Learned estimates of DFT results (not calculations).

Compound & Symmetry & Method & Result \\
\hline
K2SmCl2F3 & R3 & ML-DFT (r2SCAN) & hole mass 8 m_e \\
Na3Li3Ge2O7 & P21/c & ML-DFT (r2SCAN) & hole mass 9 m_e \\
FrSc5Se4S4 & P-42m & ML-HSE06 with spin-orbit coupling where it matters, averaged at 300 K, over all directions & mean hole mass in HSE06 0.7 mₑ \\
Al3V5Ga2O20 & P21 & ML-DFT (r2SCAN) & hole mass 9 m_e \\
BSb & F-43m & ML-HSE06 with spin-orbit coupling where it matters, averaged at 300 K, over all directions & mean hole mass in HSE06 0.25 mₑ \\
PbGa3O6 & R-3 & ML-DFT (r2SCAN) & hole mass 4 m_e \\
Na7Sc3Fe3NiO14 & P21/c & ML-r²SCAN+U & hole mass 4 m_e \\
C10H6Cd2O10 & C2/c & ML-r²SCAN+rVV10 & hole mass 6 m_e \\